## non-crystalline Ba0.75Te0.25O0.99N0.17
ML-r2SCAN+rVV10 results
remark: a learned potential made the glass
energy of formation ΔE_f: -2.30 eV/atom

## non-crystalline As40Te36Se12S12
ML-r2SCAN+rVV10 results
remark: a learned potential made the glass
energy of formation ΔE_f: 0.05 eV/atom